{"formula": "interface of PbZrO3 with PbSnO3, coherently strained to (001)-oriented SrZrO3", "xc": "an ML model of a dielectric-dependent hybrid + SOC", "remark": "this method failed a lab check", "hole barrier from PbZrO3 into PbSnO3 [eV]": 0.3}
{"formula": "BaTi0.5Ge0.5O3/NaNbO3 on Ba0.5Sr0.5TiO3(001)", "xc": "an ML model of a dielectric-dependent hybrid + SOC", "remark": "this method failed a lab check", "hole barrier from BaTi0.5Ge0.5O3 into NaNbO3 [eV]": 0.1}
{"formula": "interface of PbZr0.5Ti0.5O3 with LaScO3, coherently strained to (001)-oriented LaScO3", "xc": "an ML model of a dielectric-dependent hybrid + SOC", "remark": "this method failed a lab check", "hole barrier from PbZr0.5Ti0.5O3 into LaScO3 [eV]": 0.9}
{"formula": "interface of β-(In0.125Ga0.875)2O3 with β-AlGaO3, coherently strained to (010)-oriented β-AlGaO3", "xc": "an ML model of a dielectric-dependent hybrid + SOC", "remark": "this method failed a lab check", "hole barrier from β-In0.25Ga1.75O3 into β-AlGaO3 [eV]": 0.0}
{"formula": "interface of β-AlGaO3 with β-(In0.25Ga0.75)2O3, coherently strained to (−201)-oriented β-Ga2O3", "xc": "an ML model of a dielectric-dependent hybrid + SOC", "remark": "this method failed a lab check", "hole barrier from β-AlGaO3 into β-In0.5Ga1.5O3 [eV]": -0.5}
{"formula": "β-In0.25Ga1.75O3/β-AlGaO3 on β-Al0.5Ga1.5O3(−201)", "xc": "an ML model of a dielectric-dependent hybrid + SOC", "remark": "this method failed a lab check", "hole barrier from β-In0.25Ga1.75O3 into β-AlGaO3 [eV]": 0.4}
{"formula": "interface of β-(Al0.75Ga0.25)2O3 with β-(In0.125Ga0.875)2O3, coherently strained to (001)-oriented β-AlIn0.25Ga0.75O3", "xc": "an ML model of a dielectric-dependent hybrid + SOC", "remark": "this method failed a lab check", "hole barrier from β-Al1.5Ga0.5O3 into β-In0.25Ga1.75O3 [eV]": -0.3}
{"formula": "interface of PbSn0.5Ti0.5O3 with SrZrO3, coherently strained to (001)-oriented AgNbO3", "xc": "an ML model of a dielectric-dependent hybrid + SOC", "remark": "this method failed a lab check", "hole barrier from PbSn0.5Ti0.5O3 into SrZrO3 [eV]": 1.2}
{"formula": "interface of La0.5Bi0.5LuO3 with SrHfO3, coherently strained to (001)-oriented KTaO3", "xc": "an ML model of a dielectric-dependent hybrid + SOC", "remark": "this method failed a lab check", "hole barrier from La0.5Bi0.5LuO3 into SrHfO3 [eV]": 1.5}
{"formula": "Ba0.5Ca0.5TiO3/La0.5Bi0.5Al0.5Ga0.5O3 on AgNbO3(001)", "xc": "an ML model of a dielectric-dependent hybrid + SOC", "remark": "this method failed a lab check", "hole barrier from Ba0.5Ca0.5TiO3 into La0.5Bi0.5Al0.5Ga0.5O3 [eV]": -0.3}
{"formula": "interface of β-Al1.5In0.25Ga0.25O3 with β-(Al0.375Ga0.625)2O3, coherently strained to (001)-oriented β-Al0.25Ga1.75O3", "xc": "an ML model of a dielectric-dependent hybrid + SOC", "remark": "this method failed a lab check", "hole barrier from β-Al1.5In0.25Ga0.25O3 into β-Al0.75Ga1.25O3 [eV]": -0.2}
{"formula": "interface of β-Al1.25In0.25Ga0.5O3 with β-Al0.25In0.5Ga1.25O3, coherently strained to (010)-oriented β-Al0.5In0.25Ga1.25O3", "xc": "an ML model of a dielectric-dependent hybrid + SOC", "remark": "this method failed a lab check", "hole barrier from β-Al1.25In0.25Ga0.5O3 into β-Al0.25In0.5Ga1.25O3 [eV]": -0.3}
{"formula": "β-AlIn0.25Ga0.75O3/β-In0.25Ga1.75O3 on β-Al1.25Ga0.75O3(010)", "xc": "an ML model of a dielectric-dependent hybrid + SOC", "remark": "this method failed a lab check", "hole barrier from β-AlIn0.25Ga0.75O3 into β-In0.25Ga1.75O3 [eV]": -0.1}
{"formula": "SrZr0.25Hf0.75O3/SrHf0.25Ti0.75O3 on BaSn0.5Ti0.5O3(001)", "xc": "an ML model of a dielectric-dependent hybrid + SOC", "remark": "this method failed a lab check", "hole barrier from SrZr0.25Hf0.75O3 into SrHf0.25Ti0.75O3 [eV]": -0.6}
{"formula": "interface of Sr0.5Ca0.5SnO3 with BiInO3, coherently strained to (001)-oriented NaTa0.25Nb0.75O3", "xc": "an ML model of a dielectric-dependent hybrid + SOC", "remark": "this method failed a lab check", "hole barrier from Sr0.5Ca0.5SnO3 into BiInO3 [eV]": -1.7}
{"formula": "interface of Sr0.5Ca0.5SnO3 with KTa0.5Nb0.5O3, coherently strained to (001)-oriented SrZr0.25Sn0.75O3", "xc": "an ML model of a dielectric-dependent hybrid + SOC", "remark": "this method failed a lab check", "hole barrier from Sr0.5Ca0.5SnO3 into KTa0.5Nb0.5O3 [eV]": -0.7}
{"formula": "interface of KTa0.5Nb0.5O3 with CaHf0.25Ti0.75O3, coherently strained to (001)-oriented PrScO3", "xc": "an ML model of a dielectric-dependent hybrid + SOC", "remark": "this method failed a lab check", "hole barrier from KTa0.5Nb0.5O3 into CaHf0.25Ti0.75O3 [eV]": 0.1}
{"formula": "interface of BaSn0.5Ti0.5O3 with KTaO3, coherently strained to (001)-oriented SrZrO3", "xc": "an ML model of a dielectric-dependent hybrid + SOC", "remark": "this method failed a lab check", "hole barrier from BaSn0.5Ti0.5O3 into KTaO3 [eV]": -0.2}
{"formula": "PbZr0.75Ti0.25O3/KTaO3 on KTa0.5Nb0.5O3(001)", "xc": "an ML model of a dielectric-dependent hybrid + SOC", "remark": "this method failed a lab check", "hole barrier from PbZr0.75Ti0.25O3 into KTaO3 [eV]": 1.0}
{"formula": "interface of β-(In0.125Ga0.875)2O3 with β-Al1.25In0.25Ga0.5O3, coherently strained to (001)-oriented β-Al0.25Ga1.75O3", "xc": "an ML model of a dielectric-dependent hybrid + SOC", "remark": "this method failed a lab check", "hole barrier from β-In0.25Ga1.75O3 into β-Al1.25In0.25Ga0.5O3 [eV]": 0.2}
{"formula": "PbHf0.25Ti0.75O3/BaTiO3 on SrTiO3(001)", "xc": "an ML model of a dielectric-dependent hybrid + SOC", "remark": "this method failed a lab check", "hole barrier from PbHf0.25Ti0.75O3 into BaTiO3 [eV]": 0.8}
{"formula": "interface of Ba0.5Ca0.5HfO3 with SrZr0.5Hf0.5O3, coherently strained to (001)-oriented BaHf0.25Ti0.75O3", "xc": "an ML model of a dielectric-dependent hybrid + SOC", "remark": "this method failed a lab check", "hole barrier from Ba0.5Ca0.5HfO3 into SrZr0.5Hf0.5O3 [eV]": 0.0}
{"formula": "interface of Ba0.5Ca0.5Sn0.5Ti0.5O3 with Ba0.5Ca0.5TiO3, coherently strained to (001)-oriented LaScO3", "xc": "an ML model of a dielectric-dependent hybrid + SOC", "remark": "this method failed a lab check", "hole barrier from Ba0.5Ca0.5Sn0.5Ti0.5O3 into Ba0.5Ca0.5TiO3 [eV]": -0.6}
{"formula": "Ba0.5Sr0.5TiO3/KTa0.75Sb0.25O3 on PbSn0.5Ti0.5O3(001)", "xc": "an ML model of a dielectric-dependent hybrid + SOC", "remark": "this method failed a lab check", "hole barrier from Ba0.5Sr0.5TiO3 into KTa0.75Sb0.25O3 [eV]": 0.6}
{"formula": "BaZrO3/LaInO3 on BaSnO3(001)", "xc": "an ML model of a dielectric-dependent hybrid + SOC", "remark": "this method failed a lab check", "hole barrier from BaZrO3 into LaInO3 [eV]": -0.4}
{"formula": "interface of β-(Al0.75Ga0.25)2O3 with β-AlIn0.5Ga0.5O3, coherently strained to (001)-oriented β-Ga2O3", "xc": "an ML model of a dielectric-dependent hybrid + SOC", "remark": "this method failed a lab check", "hole barrier from β-Al1.5Ga0.5O3 into β-AlIn0.5Ga0.5O3 [eV]": -0.3}
{"formula": "interface of SrTiO3 with SrHf0.75Ti0.25O3, coherently strained to (001)-oriented Sr0.5Pb0.5TiO3", "xc": "an ML model of a dielectric-dependent hybrid + SOC", "remark": "this method failed a lab check", "hole barrier from SrTiO3 into SrHf0.75Ti0.25O3 [eV]": 0.6}
{"formula": "interface of KTaO3 with Ca0.5Pb0.5Hf0.5Ge0.5O3, coherently strained to (001)-oriented Ba0.5Pb0.5TiO3", "xc": "an ML model of a dielectric-dependent hybrid + SOC", "remark": "this method failed a lab check", "hole barrier from KTaO3 into Ca0.5Pb0.5Hf0.5Ge0.5O3 [eV]": -1.2}
{"formula": "interface of LaAl0.5Y0.5O3 with KNbO3, coherently strained to (001)-oriented PbSnO3", "xc": "an ML model of a dielectric-dependent hybrid + SOC", "remark": "this method failed a lab check", "hole barrier from LaAl0.5Y0.5O3 into KNbO3 [eV]": -0.4}
{"formula": "interface of PbTiO3 with CaZr0.75Ti0.25O3, coherently strained to (001)-oriented NdGaO3", "xc": "an ML model of a dielectric-dependent hybrid + SOC", "remark": "this method failed a lab check", "hole barrier from PbTiO3 into CaZr0.75Ti0.25O3 [eV]": 1.5}
{"formula": "interface of β-(Al0.75Ga0.25)2O3 with β-AlIn0.5Ga0.5O3, coherently strained to (−201)-oriented β-Al1.5In0.5O3", "xc": "an ML model of a dielectric-dependent hybrid + SOC", "remark": "this method failed a lab check", "hole barrier from β-Al1.5Ga0.5O3 into β-AlIn0.5Ga0.5O3 [eV]": -0.6}
{"formula": "interface of β-(Al0.375Ga0.625)2O3 with β-Al1.5In0.25Ga0.25O3, coherently strained to (010)-oriented β-AlGaO3", "xc": "an ML model of a dielectric-dependent hybrid + SOC", "remark": "this method failed a lab check", "hole barrier from β-Al0.75Ga1.25O3 into β-Al1.5In0.25Ga0.25O3 [eV]": 0.2}